compound; symmetry; case; theory; result
RbNa2B3O6; P-3m1; (0001) surface; ML-RPBE; RPBE-calculated adsorption energy E_ads for CO -0.12 eV
Sb in Mo at 650 K; -; -; ML-r²SCAN; Gibbs free energy of grain boundary segregation -1.12 eV
In4Te5Zn; P-3m1; -; ML-HSE06+D3; electronic contribution to the dielectric constant 8.1
CoLaO3; Pnma; (010) slab, from the bulk band edges; ML-HSE06; ionization potential 6.84 eV